{"compound": "Mn3Cr2Fe9N10", "space_group": "P63/mcm", "method": "ML-HSE06", "estimated band gap [eV]": 0.0}
{"compound": "Ba2CaPuO6", "space_group": "C2/m", "method": "ML-HSE06", "estimated band gap [eV]": 2.7}
{"compound": "Sr9ScCo7Cu2O23", "space_group": "R-3c", "method": "ML-HSEsol", "estimated band gap [eV]": 2.6}
{"compound": "MnAg4Ir6Au", "space_group": "P-3m1", "method": "ML-HSE06", "estimated band gap [eV]": 0.0}
{"compound": "LaWZr2N4", "space_group": "Cmcm", "method": "ML-HSE06", "estimated band gap [eV]": 0.0}
{"compound": "Y6Se3O2", "space_group": "R-3m", "method": "ML-HSE06", "estimated band gap [eV]": 0.0}
{"compound": "Pd11Sc12O44(PO4)", "space_group": "C2", "method": "ML-HSEsol", "estimated band gap [eV]": 0.1}
{"compound": "Y4NiS3", "space_group": "R-3m", "method": "ML-HSE06", "estimated band gap [eV]": 0.0}
{"compound": "CsKCu2TeS", "space_group": "Pmmn", "method": "ML-HSE06", "estimated band gap [eV]": 2.4}
{"compound": "Li2BeSiS4", "space_group": "Pc", "method": "ML-HSE06", "estimated band gap [eV]": 4.6}
{"compound": "MgAl4Zn3Ag3F23", "space_group": "P-31c", "method": "ML-HSE06", "estimated band gap [eV]": 4.8}
{"compound": "MgTiNi2Bi2", "space_group": "R3m", "method": "an ML model of an optimally tuned hybrid with spin-orbit coupling", "estimated band gap [eV]": 0.3}